Rough figures, taken from calculations and perturbed at random

* monoclinic hafnium oxide (P2₁/c, monoclinic), carbon-on-oxygen substitution adjacent to a niobium-on-hafnium substitution: approximate HSE ε(2-/-) − Ev 4.45 eV